# Properties predicted by machine learning for real and hypothetical materials (not calculations)

At the ML-r2SCAN with HSE06 band edges level, a LaSi contact on GaN(10$\bar{1}$0) (remark: this method failed a lab check) shows a barrier height Φ$_{Bn}$ of 0.92 eV. According to ML-HSE, orthorhombic rubidium tetrafluoroberyllate (space group Pnma) has an estimated band-gap energy of 9.36 eV. At the ML-HSE06 + spin-orbit coupling level, the In$_{0.125}$Al$_{0.625}$Ga$_{0.25}$As$_{0.5}$Sb$_{0.5}$/InP heterojunction (substrate: GaAs$_{0.1875}$P$_{0.8125}$(001)) (remark: this method failed a lab check) shows a valence band offset of the first layer with respect to the second layer of 0.78 eV. According to ML-r2SCAN+rVV10 with HSE06 band edges, the MgTe(10$\bar{1}$0) (P6$_{3}$mc)/CuGaS$_{2}$(101) (I$\bar{4}$2d) heterointerface has a valence band offset of the film with respect to the substrate of -0.31 eV. According to ML-r2SCAN with HSE06 band edges, interstitial H in CuZn2InSe4 (space group I-42m) (in the growth that favours it most) (remark: further charges may be stable) has a defect formation energy at mid-gap of 1.66 eV. According to an ML model of a dielectric-dependent hybrid + spin-orbit coupling, the Ba$_{0.5}$Pb$_{0.5}$ZrO$_{3}$/BaHf$_{0.75}$Ti$_{0.25}$O$_{3}$ heterojunction (substrate: PbZr$_{0.25}$Sn$_{0.75}$O$_{3}$(001)) (remark: this method failed a lab check) has a valence band offset of the first layer with respect to the second layer of 0.71 eV. According to ML-r²SCAN, triclinic niobium oxyphosphate (space group P$\bar{1}$) (remark: without LO-TO splitting) has a maximum zone-center phonon frequency (no LO-TO splitting) of 1165 cm-1. According to ML-r²SCAN, the (101) surface of TiVSn2ClO8 (space group Pm) has an ionisation energy of 7.89 eV. At the ML-r²SCAN level, a Mg$_{2}$Y contact on Si(100), with interfacial B shows a specific interface energy γ$_{i}$ of -0.10 J/m^2. At the ML-r2SCAN+rVV10 level, S$_{70}$Se$_{30}$ glass (remark: a learned potential made the glass) shows an E of 10.6 GPa. At the ML-r2SCAN+rVV10 level, the (001) surface plane of orthorhombic GeSi$_{2}$Te$_{4}$SeS (space group I2$_{1}$2$_{1}$2$_{1}$) shows a surface energy per unit area of 0.41 J/m^2. At the ML-r²SCAN level, the (201) surface plane of tetragonal ScHfZr$_{2}$N (space group P4/mmm) shows a surface energy per unit area of 1.86 J/m^2. At the ML-r²SCAN level, amorphous SiO$_{2}$/HfO$_{2}$ with a mixed-oxide dipole layer (75% La, 25% Lu) (remark: a learned potential made the glass; this method failed a lab check; the HfO2 is largely crystalline) shows a ΔV$_{th}$ of -0.544 V. According to ML-r²SCAN, La$_{2}$O$_{3}$-ZrO$_{2}$-Ta$_{2}$O$_{5}$ glass (molar ratio 85.7:9.5:4.8) (remark: a learned potential made the glass) has an ε(0) of 26.7. According to ML-r2SCAN with HSE06 band edges, a vacant Li site in monoclinic LiGeSbO$_{5}$ (space group C2/c) (remark: further charges may be stable) has a (0/1−) defect level above the top of the valence band of 1.46 eV. At the ML-HSE06 + spin-orbit coupling level, InAs/GaAs0.1875Sb0.8125 on In0.9125Al0.0875As(001) (remark: this method failed a lab check) shows a valence band offset of the first layer with respect to the second layer of -0.51 eV. At the ML-r²SCAN level, cubic MgZn$_{3}$H$_{8}$S$_{6}$O$_{2}$ (space group P2$_{1}$3) shows a hole effective mass of 5.9 m0. According to ML-r²SCAN, amorphous Fe54Zr27P19 (remark: a learned potential made the glass; the modulus is about 15% above a fully relaxed glass's) has an E of 129 GPa. At the ML-r²SCAN level, amorphous SiO$_{2}$/HfO$_{2}$ with a mixed-oxide dipole layer (75% Sc, 25% Pb) (remark: a learned potential made the glass; this method failed a lab check; the HfO2 is largely crystalline) shows a ΔV$_{th}$ of -0.342 V. According to ML-RPBE, the (001) surface of TaVN (space group P4/nmm) has an energy of hydrogen adsorption with the revised Perdew–Burke–Ernzerhof (RPBE) functional of 0.21 eV. According to ML-r2SCAN with HSE06 band edges, F on S's site in La2SnS5 (space group Pbam) (in the growth that favours it most) (remark: further charges may be stable) has a defect formation energy at mid-gap of 0.09 eV. At the ML-r²SCAN level, tetragonal Ti$_{4}$RuAl$_{11}$ (space group P4mm) shows a plasma frequency ω$_{p}$ of 2.83 eV. According to ML-r2SCAN and r2SCAN+rVV10, monoclinic Sr$_{4}$LaTe$_{2}$AuS$_{4}$ (space group Cc) has an electronic dielectric constant of 6.18. According to ML-r2SCAN and HSE06, orthorhombic In$_{2}$NbO$_{5}$ (space group Cmm2) has an electronic dielectric constant of 4.97.